# Machine-learning estimates for known or invented materials (not calculations)

* CoSnTa₂O₈ (space group Pc): ML-r2SCAN+U conduction-band effective mass 2.2 mₑ
* sillenite-type Bi₁₂AlO₂₀, neutral O vacancy defect, μ_O at the O-rich limit: ML-r2SCAN meta-GGA E_form -0.3 eV
* ZrAl₃ on ZnO(0001̄): ML-r2SCAN meta-GGA areal energy density of the interface -3.4 J m⁻²
* La₂SiO₅(100) covered by K(110): ML-r2SCAN+rVV10 (remark: this method failed a lab check) work of separation (WoS) 0.5 J m⁻²
* C₅H₉N₂O₈Tm (space group P1̄): ML-r2SCAN+rVV10 heat of formation -1.1 eV/atom
* molybdenum in cobalt at 850 K: ML-r2SCAN meta-GGA free energy change per solute atom on segregation from the bulk to grain boundaries -0.3 eV
* Sc₄Rh₂CaAg (space group R3̄m): ML-r2SCAN meta-GGA free-carrier plasma frequency 3.5 eV
* Ba₂CdB₆O₁₂(0001) (space group R3̄), from the bulk band edges: ML-HSE06 hybrid DFT VBM depth below vacuum 6.4 eV
* Bi₄Zr₆O₁₉ (space group I23), neutral O vacancy defect, μ_O at the O-rich limit: ML-r2SCAN meta-GGA E_form 1.2 eV
* Y₆SnBi₂Te₃ (space group Amm2): ML-r2SCAN+rVV10 estimated energy gap 0.0 eV
* Ba3Sc2WO9 (space group P-3m1): ML-HSE06 hybrid DFT estimated energy gap 3.9 eV
* LiYF₄(112) covered by Ta(110): ML-r2SCAN+rVV10 with HSE06 band edges Ec − EF at the interface 3.6 eV